GaAs/In0.125Al0.875As0.125P0.875 heterojunction, pseudomorphic on GaAs(110)
functional: ML-HSE06 with spin–orbit coupling
remark: this method failed a lab check
barrier height for holes going from GaAs to In0.125Al0.875As0.125P0.875: 0.82 eV

AlAs/In0.1875Ga0.8125As0.9375Sb0.0625 heterojunction, pseudomorphic on AlAs0.8125P0.1875(110)
functional: ML-HSE06 with spin–orbit coupling
remark: this method failed a lab check
barrier height for holes going from AlAs to In0.1875Ga0.8125As0.9375Sb0.0625: -0.83 eV

In0.5Al0.1875Ga0.3125P/In0.5625Al0.4375P on InP(001)
functional: ML-HSE06 with spin–orbit coupling
remark: this method failed a lab check
barrier height for holes going from In0.5Al0.1875Ga0.3125P to In0.5625Al0.4375P: 0.16 eV

In0.25Ga0.75P0.375Sb0.625/In0.625Ga0.375As0.375P0.625 on InP(001)
functional: ML-HSE06 with spin–orbit coupling
remark: this method failed a lab check
barrier height for holes going from In0.25Ga0.75P0.375Sb0.625 to In0.625Ga0.375As0.375P0.625: 0.66 eV